Predictions of a model fitted to DFT for known or invented materials (not calculations).

Within ML-r2SCAN, the BeTe(001)–ZrW2 interface is found to have an interface energy E_int of 0.8 J m-2.
the O-terminated diamond(111)–In interface was studied in ML-r2SCAN, where its interface energy E_int equals -2.4 J m-2.
Within ML-r2SCAN, ScGe on AlP(001) is found to have an interface energy E_int of 0.0 J m-2.
Within ML-r2SCAN, NbPd3 on SiGe(001) is found to have an interface energy E_int of 0.0 J m-2.
the InAs(110)–ZrGa2 interface was studied in ML-r2SCAN, where its interface energy E_int equals 0.7 J m-2.
the GaSb(100)–InP3 interface was studied in ML-r2SCAN, where its interface energy E_int equals 0.7 J m-2.
Tl on 4H-SiC(000-1) was studied in ML-r2SCAN, where its interface energy E_int equals 2.2 J m-2.
Within ML-r2SCAN, YIr2 on ZnSe(001) is found to have an interface energy E_int of 0.0 J m-2.